## SnTi4SiC2 (#187)
ML-r²SCAN results
enthalpy of formation: -0.82 eV per atom

## CaY2Cu6Si2Sn2 (#164)
ML-r2SCAN+rVV10 results
enthalpy of formation: -0.44 eV per atom